orthorhombic lanthanum titanium nickel nitride LaTi4NiN2 (Amm2) by ML-r²SCAN -> estimated bandgap 0.00 eV
tetragonal Ti2NbAl5 intermetallic (P4/mbm) by ML-r²SCAN -> estimated bandgap 0.00 eV
hexagonal ordered Cs0.75K0.25 (P63/mmc) by ML-r²SCAN -> estimated bandgap 0.00 eV
BeI (P-3m1) by ML-r²SCAN -> estimated bandgap 2.58 eV